These calculated values have been blurred a little, so none is exact.

For the cubic barium magnesium tungstate (111)/tetragonal cadmium diarsenide (110) interface, approximate r²SCAN+rVV10 with HSE06 band edges gives the valence band offset (Ba2MgWO6 relative to CdAs2) as -1.78 eV.
This section concerns the cubic barium zirconate (110)/monoclinic bismuth scandate (010) interface, whose valence band offset (BaZrO3 relative to BiScO3) in approximate r²SCAN+rVV10 with HSE06 band edges is -0.8 eV.
Using approximate r²SCAN+rVV10 with HSE06 band edges, we find that the valence band offset (BN relative to Te4O9) for P63/mmc BN(0001) on R-3 Te4O9(0001) is 0.38 eV.
With exchange and correlation described by approximate r²SCAN+rVV10 with HSE06 band edges, the valence band offset (BaMg2Sb2 relative to Bi2Te3) for P-3m1 BaMg2Sb2(0001) on R-3m Bi2Te3(0001) is about 0.7 eV.
Here the valence band offset (SrBi2O4 relative to ZnGa2O4) for the monoclinic SrBi2O4(100)/cubic zinc gallate (110) interface is given by approximate r²SCAN+rVV10 with HSE06 band edges as 1.61 eV.
As for the orthorhombic lead zirconate (001)/cubic ScNiSb(100) interface, the valence band offset (PbZrO3 relative to ScNiSb) with approximate r²SCAN+rVV10 with HSE06 band edges comes out at -3.16 eV.
[approximate r²SCAN+rVV10 with HSE06 band edges] The valence band offset (Ge relative to Bi2Se3) for the cubic germanium(111)/rhombohedral bismuth selenide (0001) interface is 0.81 eV.
The approximate r²SCAN+rVV10 with HSE06 band edges prediction for the valence band offset (MgO relative to RbLuSe2) of Fm-3m MgO(100) on R-3m RbLuSe2(0001) is about -4.0 eV.
If approximate r²SCAN+rVV10 with HSE06 band edges is used for the tetragonal strontium peroxide (001)/orthorhombic LiC(011) interface, the resulting valence band offset (SrO2 relative to LiC) is about 0.16 eV.
We report the approximate r²SCAN+rVV10 with HSE06 band edges valence band offset (InP relative to Dy2O3) for F-43m InP(110) on Ia-3 Dy2O3(110) (remark: 4f levels left out) as 1.72 eV.
Going by approximate r²SCAN+rVV10 with HSE06 band edges, the valence band offset (AlN relative to SnS2) for P63mc AlN(0001)A on P-3m1 SnS2(0001) should be about -1.1 eV.
The value we adopt for the approximate r²SCAN+rVV10 with HSE06 band edges valence band offset (MgS relative to AlP) of the cubic magnesium sulfide (100)/cubic aluminum phosphide (100) interface is about -1.18 eV.
Question: For F-43m TiPtSn(110) on R-3m RbHoSe2(10-14) (remark: 4f levels left out), what is the valence band offset (TiPtSn relative to RbHoSe2) in approximate r²SCAN+rVV10 with HSE06 band edges? Answer: about 1.42 eV.
Approximate r²SCAN+rVV10 with HSE06 band edges | P-3m1 CaCd2Sb2(0001) on Fm-3m RaF2(111) | valence band offset (CaCd2Sb2 relative to RaF2) | 6.3 eV
The valence band offset (HfO2 relative to HgCdTe2) for the tetragonal hafnium oxide (101)/tetragonal HgCdTe2(100) [zincblende (110)] interface, according to approximate r²SCAN+rVV10 with HSE06 band edges, is about -3.50 eV.
What does approximate r²SCAN+rVV10 with HSE06 band edges give for the valence band offset (Mg2NF relative to InGaAs2) of the L-Mg2NF(001)/tetragonal InGaAs2(001) [zincblende (100)] interface? about -1.68 eV.
The approximate r²SCAN+rVV10 with HSE06 band edges prediction for the valence band offset (RuAl2 relative to GaSb) of the TiSi2-type RuAl2(111)/cubic gallium antimonide (110) interface is about 0.39 eV.
